Estimated by a model fitted to DFT

{"formula": "trigonal CaMg2N2(0001) with a hexagonal TaB2(10-11) overlayer", "xc": "ML-predicted r2SCAN+rVV10", "remark": "this method failed a lab check: work of separation", "work per unit area to separate the interface into two free surfaces [J/m2]": 1.41}
{"formula": "trigonal BeF2(10-11) with a tetragonal MoB(001) overlayer", "xc": "ML-predicted r2SCAN+rVV10", "remark": "this method failed a lab check: work of separation", "work per unit area to separate the interface into two free surfaces [J/m2]": 0.75}